Estimates, from a fitted model

Table. ML-estimated stiffness coefficient C11 [GPa].
Cu2Ge 160
LaRh 100
PbLa 80
Bi13O2 76
ZrSe12 31
Sn23Mn23Co54 220
Ni0.72Cu0.28 250
PbBr4 18
ZrGe12 140
SnFeTa3Er3O15 260
LiSrF3 130
Sn2Al 80
PbCa0.61Nb0.39O3 150
Fe0.2Mn0.8 160
Co0.8Fe0.2F2 130
RuCa6SeO10 130
V0.0099Fe0.9801O 220
AlCsS2 39
Al2La3As5 110
Rh1.95Ir0.05O3 380
Fm-3m FePdTi 210
WV2Ho2O10 250
Y2Ti2Fe2Re4O23 170
Dy2CS2N2 120
RuCu0.4In1.6 210
CaIn3 66
Nb0.93Mo0.07 260
MnCoPt2 270
GdI 57
HoFe2O2C 270
Ti2Nd2Se7 110
NaCsCl2 38